According to ML-DFT (r2SCAN), the Al–Co antisite pair in rhombohedral Co5Al8 in No. 160 (charge: 0) has a formation energy of a close antisite pair of 0.8 eV.

At the ML-r2SCAN+D3 level, Ge32Sb17Te51 glass (remark: a learned potential made the glass) shows an energy of formation (E_form) of 0.0 eV/atom.

At the ML-DFT (r2SCAN) level, orthorhombic Pa4TiCo2Sb7Pb2 in No. 71 shows an E_f of -0.5 eV/atom.

At the ML-r2SCAN+U level, triclinic CuNiP2O7 in No. 2 shows a predicted Eg of 2.2 eV.

At the ML-DFT (r2SCAN) level, rhombohedral NaZn3 in No. 166 shows a predicted Eg of 0.0 eV.

At the ML-hybrid DFT (HSE06) level, orthorhombic C2HN3PbS(010) in No. 61 (from the bulk band edges) shows an ionization potential (IP) of 6.1 eV.

According to ML-r2SCAN+rVV10, the Os(0001)/arsenene monolayer contact has an unrelaxed interfacial cleavage energy of 2.0 J/m^2.

According to ML-r2SCAN+rVV10, InGaN2(100) [wurtzite (11-20)] deposited on Ga2S3(010) (remark: this method failed a lab check) has an interfacial work of separation of 1.2 J/m^2.

At the ML-r2SCAN+rVV10 level, copper dissolved at low concentration in rhombohedral bismuth (Bi) in No. 166 shows a solution energy relative to the elemental solute of 1.6 eV.

According to ML-DFT (r2SCAN), tetragonal Ba2Pt2In in No. 139 has a ρ(300 K) of 52 μΩ·cm.

At the ML-DD-RSH-CAM level, Cr on the Cu site in trigonal Cu2MgTe2 in No. 164 (remark: further charges may be stable) shows a trap level Et − Ev (+1/0) of 0.4 eV.

According to ML-hybrid DFT (HSE06), monoclinic Sr2Ni3F10(101) in No. 12 (from the bulk band edges) has an ionization potential (IP) of 8.3 eV.

According to ML-hybrid DFT (HSE06), Ba2Sr8GdAtO11 in C222 has an ion-clamped dielectric constant of 3.6.

At the ML-DFT (r2SCAN) level, YMg4Al2 in Cmmm shows an intraband plasma frequency of 5.2 eV.

At the ML-DFT (r2SCAN) level, InGaAsTe in R3m shows an intraband plasma frequency of 2.9 eV.

According to ML-r2SCAN+U+rVV10, Tb2CrSbO7 in Imma has an effective mass of a hole (m*h) of 2.1 m0.

At the ML-r2SCANh level, monoclinic K7Rb2B3As4P2 in No. 5 (remark: without LO-TO splitting) shows a highest optical phonon frequency at Γ of 1096 cm-1.

According to ML-hybrid DFT (HSE06), Zr on the Lu site in orthorhombic Lu5Sb3P2O20 in No. 30 (remark: further charges may be stable) has a trap level Et − Ev (+1/0) of 4.0 eV.

According to ML-r2SCAN+rVV10, cubic Sr3BiO in No. 221 has a predicted Eg of 0.0 eV.

According to ML-r2SCAN+U, triclinic TmWO4Br in No. 2 (remark: without LO-TO splitting) has a highest optical phonon frequency at Γ of 1001 cm-1.

At the ML-DFT (r2SCAN) level, triclinic CoNb8Mo3O32 in No. 1 shows an effective mass of a hole (m*h) of 8 m0.

According to ML-r2SCAN and r2SCAN+rVV10, monoclinic BaTbAgO3 in No. 12 has an ion-clamped dielectric constant of 4.6.

At the ML-RPBE level, the (001) surface of Ti2PSi3 in Amm2 shows an energy of nitrogen adsorption with the revised Perdew–Burke–Ernzerhof (RPBE) functional of -0.3 eV.

At the ML-HSE06 + SOC level, the interface of Hg0.125Zn0.875Se with AlAs0.75P0.25, pseudomorphic on GaAs(001) (remark: this method failed a lab check) shows a valence band offset of Hg0.125Zn0.875Se with respect to AlAs0.75P0.25 of -0.2 eV.

At the ML-r2SCAN+rVV10 level, the (011) surface of Sc4B6C in Pm shows a WF of 3.4 eV.

According to ML-r2SCAN+rVV10 with HSE06 band edges, Y2C(0001) on cubic ZnS(110) (remark: this method failed a lab check) has a Schottky barrier Φn of 0.8 eV.

According to ML-hybrid DFT (HSE06), the Se vacancy in monoclinic BaLi3LaAlAsSe8 in No. 11 (remark: further charges may be stable) has a trap level Et − Ev (+1/0) of 0.5 eV.

According to ML-DFT (r2SCAN), Si(111) with a Sc5Si3 overlayer, with Cl segregation has an interfacial energy per unit area (γ_int) of -0.1 J/m^2.

At the ML-DFT (PBEsol) level, i-MAX Zr2Cr4Al3C3(110) shows a surface energy of 2.4 J/m^2.

According to ML-hybrid DFT (HSE06), orthorhombic Cs2KHgCl5 in No. 36 has a predicted Eg of 3.8 eV.

According to ML-r2SCAN+D3, amorphous Ge8Se6Te86 (remark: a learned potential made the glass) has an energy of formation (E_form) of 0.1 eV/atom.

At the ML-r2SCAN with HSE06's shift level, Si0.86Hf0.14ON0.667 glass (remark: a learned potential made the glass; this method failed a lab check) shows a predicted Tauc optical gap of 4.4 eV.